Estimated by a model fitted to DFT

When the P interstitial carrying total charge +1 in HfZrO4 (Pc) (ordered ferroelectric) is calculated with ML-r2SCAN, the migration energy is 1 eV.
When antimony on the aluminum site beside chlorine in place of one oxygen atom in α-Al2O3 is calculated with ML-predicted HSE06, the pair binding energy at total charge -1 is 1.69 eV.
When the Al_Hf-Cr_i pair in monoclinic HfO2 is calculated with estimated HSE06, the fixed-charge binding energy for Al_Hf(-1) + Cr_i(+1) → Al_Hf–Cr_i(0) is 1.11 eV.
When Ta atom at an interstitial site in charge state +5 in ZrO2 (P42/nmc) (tetragonal) is calculated with ML-predicted r2SCAN, the migration barrier is 3.07 eV.